Surrogate-model predictions

estimated r2SCAN+rVV10 run on orthorhombic PbCl₂(001) with a trigonal CaCd₂P₂(10-11) overlayer finished: work of separation = 0.46 J/m²
estimated r2SCAN+rVV10 run on cubic MnS(100) with a cubic Laves phase HfMo₂(110) overlayer (remark: this method failed a lab check: work of separation) finished: work of separation = 2.46 J/m²
estimated r2SCAN+rVV10 run on NaCl-type InTe(111) with a tetragonal TiGa₃(112) overlayer finished: work of separation = 1.16 J/m²
estimated r2SCAN+rVV10 run on hexagonal Pd₂Ge(11-21) with a bct In(101) overlayer finished: work of separation = 1.78 J/m²
estimated r2SCAN+rVV10 run on trigonal PtSe₂(0001) with a cubic LaSb(100) overlayer finished: work of separation = 0.68 J/m²
estimated r2SCAN+rVV10 run on Fm-3m Rh(110) on P3121 BeF2(10-11) (remark: this method failed a lab check: work of separation) finished: work of separation = 0.71 J/m²
estimated r2SCAN+rVV10 run on body-centered cubic Nb(110) with a tetragonal TiAl₃(101) overlayer finished: work of separation = 3.57 J/m²
estimated r2SCAN+rVV10 run on cubic Sc₂O₃(110) with a face-centered cubic Pt(110) overlayer (remark: this method failed a lab check: work of separation) finished: work of separation = 1.8 J/m²
estimated r2SCAN+rVV10 run on Immm Nb3B4(001) on R-3m B6As(0001) (remark: this method failed a lab check: work of separation) finished: work of separation = 3.92 J/m²
estimated r2SCAN+rVV10 run on Pmmn RuB2(110) on P4mm BaTiO3(110) (remark: this method failed a lab check: work of separation) finished: work of separation = 1.98 J/m²
estimated r2SCAN+rVV10 run on spinel ZnCr₂O₄(100) with a trigonal Te(10-10) overlayer finished: work of separation = 0.52 J/m²
estimated r2SCAN+rVV10 run on orthorhombic InS(010) with an α-Al(100) overlayer (remark: this method failed a lab check: work of separation) finished: work of separation = 1.12 J/m²